{"compound": "La3Au2Sn2", "space_group": "R-3", "method": "ML-DFT (r2SCAN)", "shear elastic modulus [GPa]": 24}
{"compound": "Y2CoGe4", "space_group": "Amm2", "system": "(011) surface", "method": "ML-DFT (r2SCAN)", "ΔE_F* (r2SCAN) [eV]": -2.2}
{"compound": "rhombohedral lithium tantalate (11-20) covered by cubic lanthanum(100)", "method": "ML-r²SCAN+rVV10", "remark": "this method failed a lab check", "work of separation W_sep [J/m^2]": 1.9}
{"compound": "InGaSb (In content 25%)–In0.4375Al0.5625As0.125Sb0.875 heterointerface, coherently strained to (001)-oriented InP", "method": "ML-HSE06+SOC", "remark": "this method failed a lab check", "valence band lineup (In0.25Ga0.75Sb measured from In0.4375Al0.5625As0.125Sb0.875) [eV]": 0.3}
{"compound": "palladium(111) in contact with sodium tantalate (010)", "method": "ML-r²SCAN+rVV10 with HSE06 band edges", "Schottky barrier Φn [eV]": 1.1}
{"compound": "Hf3Ca3RhAs2", "space_group": "P6_3/mmc", "method": "ML-DFT (r2SCAN)", "E_f [eV/atom]": -0.8}
{"compound": "Ca2Cu2Te2ClF", "space_group": "P4/nmm", "method": "ML-DFT (r2SCAN)", "high-frequency dielectric constant": 6.4}
{"compound": "Sr0.5Pb0.5HfO3/KTaO3 on NdScO3(001)", "method": "an ML model of a dielectric-dependent hybrid+SOC", "remark": "this method failed a lab check", "conduction band lineup (KTaO3 measured from Sr0.5Pb0.5HfO3) [eV]": -1.3}
{"compound": "Mn2(TeO3)Cl2", "space_group": "P2_1/m", "method": "ML-hybrid DFT (HSE06)", "predicted band-gap energy [eV]": 4.1}
{"compound": "copper zinc germanium sulfide", "space_group": "I-4", "system": "Li_Zn", "method": "ML-DD-RSH-CAM", "remark": "further charges may be stable", "E(+/0) - E_VBM [eV]": 0.2}
{"compound": "rhombohedral Bi3Se4(0001) on trigonal actinium oxide (0001)", "method": "ML-r²SCAN+rVV10 with HSE06 band edges", "remark": "this method failed a lab check", "Schottky barrier Φn [eV]": 3.6}
{"compound": "In0.5Ga0.5As0.9375Sb0.0625/In0.25Al0.4375Ga0.3125As0.875P0.125 on GaAs(001)", "method": "ML-HSE06+SOC", "remark": "this method failed a lab check", "valence band lineup (In0.5Ga0.5As0.9375Sb0.0625 measured from In0.25Al0.4375Ga0.3125As0.875P0.125) [eV]": 0.5}